Machine-learning estimates, not calculations

compound, space group, system, method, remark, result
ZrSiO4, I41/amd, Na on Si's site next to interstitial Cu, ML-HSE06, shallow levels aren't counted, (-1/-2) level measured from the valence band maximum 3.35 eV
3C-SiC, -, complex of Ge occupying one C site and one Fe atom in an interstitial position at nearest-neighbour separation, ML-HSE06, shallow levels aren't counted, (+2/+1) level measured from the valence band maximum 0.66 eV
α-quartz SiO2, P3221, Cu_i-F_i pair, surrogate HSE06, shallow levels aren't counted, transition level above valence band (0/-2) 6.74 eV
alpha-Al2O3, R-3c, As at an O site next to F on the O site, ML-predicted HSE06, shallow levels aren't counted, transition level above valence band (+4/+3) 1.13 eV